Estimates for ideal, clean interfaces

| Formula | Method | Remark | Result |
|---|---|---|---|
| C15 ScNi2 (111) grown on rocksaline MgMoN2 (0001) | ML-estimated r2SCAN+rVV10 | this method failed a lab check: work of separation | work of separation per unit area 4.12 J m⁻² |
| rhombohedral Sb (01-15) grown on tetragonal V8N (100) | ML-estimated r2SCAN+rVV10 | - | work of separation per unit area 2.83 J m⁻² |
| tetragonal NbAs (001) grown on trigonal Pr2O2S (01-11) | ML-estimated r2SCAN+rVV10 | this method failed a lab check: work of separation | work of separation per unit area 1.63 J m⁻² |
| tetragonal Mo5Ge3 (110) grown on rhombohedral HgIn (01-12) | ML-estimated r2SCAN+rVV10 | - | work of separation per unit area 2.22 J m⁻² |
| R-3m PtCoO2(01-12) on Pnma Ir3Si4(100) | ML-estimated r2SCAN+rVV10 | - | work of separation per unit area 2.64 J m⁻² |
| trigonal Ni2In3 (01-11) grown on tetragonal BaSrTi2O6 (110) [perovskite (100)] | ML-estimated r2SCAN+rVV10 | this method failed a lab check: work of separation | work of separation per unit area 1.03 J m⁻² |
| cubic YZn (110) grown on orthorhombic YGe3 (010) | ML-estimated r2SCAN+rVV10 | - | work of separation per unit area 2.72 J m⁻² |
| antiperovskite Ti3InN (111) grown on cubic V3Ge (111) | ML-estimated r2SCAN+rVV10 | - | work of separation per unit area 3.84 J m⁻² |
| orthorhombic Pd2B (110) grown on MAX-phase Ti2GaN (0001) | ML-estimated r2SCAN+rVV10 | - | work of separation per unit area 4.13 J m⁻² |
| Pnma TcP3(100) on Cc Ga2Se3(010) | ML-estimated r2SCAN+rVV10 | - | work of separation per unit area 0.86 J m⁻² |
| Pt (001)/Pd2Si (0001) interface | ML-estimated r2SCAN+rVV10 | this method has passed no lab check, and failed one on pairs that react | interface separation energy 3.85 J m⁻² |
| tetragonal LuVO4 (100) grown on wurtz-stannite Cu2ZnSiS4 (010) | ML-estimated r2SCAN+rVV10 | - | work of separation per unit area 0.81 J m⁻² |
| rhombohedral ScBO3 (10-14) grown on SiO2 (100) [I-42d] | ML-estimated r2SCAN+rVV10 | - | work of separation per unit area 2.29 J m⁻² |
| RuAl (110)/CoSi2 (110) interface | ML-estimated r2SCAN+rVV10 | this method has passed no lab check, and failed one on pairs that react | interface separation energy 4.24 J m⁻² |
| Re(0001) on Ru-ended RuSi(111) (caesium chloride structure) | ML-estimated r2SCAN+rVV10 | this method has passed no lab check, and failed one on pairs that react | interface separation energy 4.22 J m⁻² |
| bcc Ta (110) grown on rhombohedral Y2C (0001) | ML-estimated r2SCAN+rVV10 | - | work of separation per unit area 2.88 J m⁻² |
| P63/mmc ZrNi3(10-10) on I41/a SrAu2O4(110) | ML-estimated r2SCAN+rVV10 | this method failed a lab check: work of separation | work of separation per unit area 4.46 J m⁻² |
| Fm-3m Li2Te(111) on P-3m1 SrMg2As2(10-11) | ML-estimated r2SCAN+rVV10 | - | work of separation per unit area 0.71 J m⁻² |
| rhombohedral NaRhO2 (10-14) grown on cubic InAs (110) | ML-estimated r2SCAN+rVV10 | - | work of separation per unit area 1.18 J m⁻² |
| Im-3m V(110) on Fm-3m PbTe(100) | ML-estimated r2SCAN+rVV10 | this method failed a lab check: work of separation | work of separation per unit area 2.33 J m⁻² |
| C15 ScNi2 (100) grown on Ruddlesden-Popper Ba2ZrS4 (101) | ML-estimated r2SCAN+rVV10 | this method failed a lab check: work of separation | work of separation per unit area 1.45 J m⁻² |
| Rh (001)/MgO (001) interface | ML-estimated r2SCAN+rVV10 | this method failed a lab check: a work of adhesion's change between two substrates | interface separation energy 1.18 J m⁻² |
| C15 ScNi2 (100) grown on cubic Ta3Al2C (110) | ML-estimated r2SCAN+rVV10 | - | work of separation per unit area 4.31 J m⁻² |
| Pm-3m UO3(110) on Fm-3m NaCl(100) | ML-estimated r2SCAN+rVV10 | - | work of separation per unit area 0.28 J m⁻² |